Estimated by a model fitted to DFT

| Formula | Space group | System | Functional | Remark | Result |
|---|---|---|---|---|---|
| HfZrO4 | Pc | complex of substitutional germanium on the zirconium sublattice and nitrogen on the oxygen site, an ordered alloy | ML-estimated HSE06 | shallow levels aren't counted | +5/+3 charge-state transition energy above the VBM 1.23 eV |
| rutile GeO2 | - | interstitial C in charge state +2 | ML-r2SCAN | - | rate-limiting migration barrier 1.5 eV |
| 4H-SiC | P63mc | Te_C substitution beside Ga substituting for Si | ML-HSE06 | - | complex binding energy for total charge +1 1.33 eV |
| α-Al2O3 | - | Cl at an interstitial site in the first coordination shell of the Cu_i defect | surrogate HSE06 | shallow levels aren't counted | transition level above valence band (+3/+2) 2.03 eV |
| monoclinic HfO2 | - | As_Hf-Ni_i pair | estimated HSE06 | - | neutral complex dissociation energy 1.48 eV |
| diamond | - | Br_C-F_C pair | ML-predicted HSE06 | - | neutral-state association energy 6.94 eV |
| wurtzite AlN | - | As_N-Fe_Al complex | estimated HSE06 | - | complex binding energy with E_F at the conduction band's bottom 0.52 eV |
| diamond cubic Si | - | O_Si-Na_i pair | ML-estimated HSE06 | - | binding energy (positive if they attract) (Fermi level at the conduction band's bottom) 1.44 eV |
| zinc-blende GaAs | - | Ge_Ga-Zn_Ga complex | ML-predicted HSE06 | - | binding energy (positive if they attract) (Fermi level at mid-gap) 0.29 eV |
| hexagonal GaN | - | Mn on Ga's site next to Mn on Ga's site | surrogate HSE06 | - | binding energy (positive if they attract) (between neutral defects) 0.56 eV |
| fluorite CaF2 | - | O replacing a F atom paired with an extra, interstitial N atom | estimated HSE06 | shallow levels aren't counted | (-1/-2) level measured from the valence band maximum 5.38 eV |
| zinc-blende SiGe | - | nearest-neighbour configuration of interstitial Be and a single Zn atom replacing Si, an ordered alloy | ML-predicted HSE06 | - | binding energy in the neutral charge state 2.12 eV |
| orthorhombic Si2N2O | - | first-neighbour pair formed by Mg on the Si sublattice and a single Te atom replacing O | estimated HSE06 | shallow levels aren't counted | 0/-1 charge-state transition energy above the VBM 2.15 eV |
| tetragonal SrTiO3 | - | H_i interstitial beside a K atom occupying a Sr site | estimated HSE06 | - | binding energy, neutral complex from neutral partners 3 eV |
| wurtzite ZnO | P63mc | nearest-neighbor pair of titanium substituting for zinc and chlorine at an oxygen site | ML-predicted HSE06 | - | stabilization energy of the pair in Cl_O(+1) + Ti_Zn(+1) → Cl_O–Ti_Zn(+2) -0.77 eV |
| bulk hexagonal BN | - | complex of boron substituting for nitrogen and a Li_B substitution | surrogate HSE06 | - | energy released by the reaction B_N(-1) + Li_B(-2) → B_N–Li_B(-3) -1.48 eV |
| hexagonal La2O3 | P-3m1 | nearest-neighbor pair of a N_i interstitial and a Mn_La substitution | surrogate HSE06 | shallow levels aren't counted | thermodynamic charge transition level (-2/-3) from the valence band 4.19 eV |
| β-Si3N4 | - | single P atom replacing Si and one Sn atom in place of a host Si atom side by side | ML-estimated HSE06 | - | binding energy (positive if they attract) (P_Si(-3) + Sn_Si(-2) → P_Si–Sn_Si(-5)) -1.33 eV |
| bixbyite In2O3 | Ia-3 | first-neighbour pair formed by Sn substituting for In and Ga occupying one O site | ML-HSE06 | - | binding energy (positive if they attract) (between neutral defects) 1.24 eV |
| cubic Y2O3 | - | single Ta atom replacing Y in the first coordination shell of Zn occupying one Y site | ML-predicted HSE06 | - | fixed-charge binding energy for Ta_Y(+1) + Zn_Y(-1) → Ta_Y–Zn_Y(0) 0.66 eV |
| MgO | Fm-3m | Ti on the Mg sublattice paired with a single Cu atom replacing Mg at nearest-neighbour distance | surrogate HSE06 | shallow levels aren't counted | energy of the 0/-1 transition below the conduction band bottom 1.14 eV |
| hafnon, HfSiO4 | - | Be-on-Si substitution and the N-on-O substitution side by side | ML-HSE06 | - | binding energy of the complex formed via Be_Si(-1) + N_O(+1) → Be_Si–N_O(0) 2.74 eV |
| Ge | Fd-3m | diffusing Fe interstitials in charge state +2, diamond-cubic | estimated HSE06 | - | activation energy for migration 0.52 eV |
| α-quartz SiO2 | - | nearest-neighbour pair of substitutional Mg on the Si site and the Li_Si substitutional defect | ML-HSE06 | - | binding energy with pair and constituents neutral 3.93 eV |
| anatase TiO2 | - | extra, interstitial H atom beside C in place of one O atom | ML-estimated HSE06 | shallow levels aren't counted | +3/+1 level, VBM-referenced 3.01 eV |
| zircon, ZrSiO4 | - | Hf atom at an interstitial site, q = +2 | ML-HSE06 | - | migration barrier 0.56 eV |
| crystalline InGaZnO4, with Ga and Zn ordered in rows | - | one Si atom in place of a host In atom paired with one Sn atom in place of a host In atom at nearest-neighbour distance | surrogate HSE06 | - | binding energy (positive if they attract) (between neutral defects) -0.28 eV |
| Ga2O3 | - | +4 state of interstitial Fe atoms, β-phase | ML-r2SCAN | - | energy barrier for diffusion (excluding formation) 0.98 eV |
| monoclinic ZrO2 | - | Ta occupying one Zr site and Sr at a site normally held by Zr side by side | ML-estimated HSE06 | - | complex binding energy for total charge +2 0.38 eV |
| zinc-blende ZnSe | - | selenium vacancy beside yttrium replacing a zinc atom | estimated HSE06 | shallow levels aren't counted | transition level for +3/+1 relative to the VBM 0.83 eV |
| GaSb | F-43m | interstitial Ca carrying total charge +2, zinc-blende | ML-estimated r2SCAN | - | activation energy for migration 1.28 eV |
| WSe2 | P63/mmc | interstitial Zr diffusion, bulk 2H, charge +2 | ML-r2SCAN | - | migration enthalpy 1.69 eV |